Estimated by a model fitted to DFT

* orthorhombic ScGe<sub>2</sub>(021)/hexagonal Sc<sub>5</sub>Si<sub>3</sub>(10-10) interface: estimated r2SCAN+rVV10 work of separation 2.71 J/m²
* I4/m Ti5Se4(110) on R-3m RbNdSe2(10-11): estimated r2SCAN+rVV10 (remark: this method failed a lab check: work of separation) work of separation 0.46 J/m²
* orthorhombic PtGe<sub>2</sub>(010)/hexagonal WSe<sub>2</sub>(0001) interface: estimated r2SCAN+rVV10 (remark: this method failed a lab check: work of separation) work of separation 0.36 J/m²
* CsCl-type YAg(100)/rhombohedral Bi<sub>2</sub>Se<sub>3</sub>(0001) interface: estimated r2SCAN+rVV10 (remark: this method failed a lab check: work of separation) work of separation 3.28 J/m²
* tetragonal SnO<sub>2</sub>(110)/orthorhombic Ba<sub>5</sub>Sb<sub>4</sub>(100) interface: estimated r2SCAN+rVV10 work of separation 1.83 J/m²
* tetragonal Sr<sub>4</sub>As<sub>2</sub>O(001)/cubic BAs(100) interface: estimated r2SCAN+rVV10 work of separation 1.37 J/m²
* CrSi2-type TaGe<sub>2</sub>(10-11)/rhombohedral Ca<sub>2</sub>PI(0001) interface: estimated r2SCAN+rVV10 (remark: this method failed a lab check: work of separation) work of separation 0.31 J/m²
* monoclinic InTaO<sub>4</sub>(110)/orthorhombic RbO(001) interface: estimated r2SCAN+rVV10 work of separation 0.42 J/m²
* P63/mmc Mo2GaC(0001) on Pnnm Zr2Se(010): estimated r2SCAN+rVV10 work of separation 3.68 J/m²
* tetragonal CuMnAs(001)/tetragonal CuAl<sub>2</sub>(101) interface: estimated r2SCAN+rVV10 work of separation 2.95 J/m²
* cubic FeCo(110)/orthorhombic CsPbBr<sub>3</sub>(010) interface: estimated r2SCAN+rVV10 (remark: this method failed a lab check: work of separation) work of separation 1.06 J/m²
* Fm-3m Al(111) on P-4m2 Ga2AsP(112) [zincblende (110)]: estimated r2SCAN+rVV10 (remark: this method failed a lab check: work of separation) work of separation 0.98 J/m²